Estimates for ideal, clean interfaces

surrogate r2SCAN+rVV10 run on TiB2(10-11) [P6/mmm] grown on SrP(10-10) [P-62m] (remark: this method failed a lab check: work of separation) finished: work of separation = 2.11 J/m²
surrogate r2SCAN+rVV10 run on Bi2O2Se(112) [I4/mmm] grown on ZnSnF6(01-12) [R-3] finished: work of separation = 0.44 J/m²